{"formula": "cubic LuS(100) on trigonal Nd2O2S(0001)", "xc": "ML-r²SCAN+rVV10", "remark": "this method failed a lab check", "ideal work of separation [J m-2]": 1.12}
{"formula": "KNa2CaMg2(PO4)3", "sg": "C2/c", "xc": "ML-HSE06, on the structure from r²SCAN+U", "optical dielectric constant": 2.54}
{"formula": "Sc2OsBe(110) slab", "sg": "Fm-3m", "xc": "ML-RPBE", "Ead of C using RPBE [eV]": 1.08}
{"formula": "LaMo5O8", "sg": "P21/c", "xc": "ML-r²SCAN+U", "effective mass of electrons [m_0]": 6.4}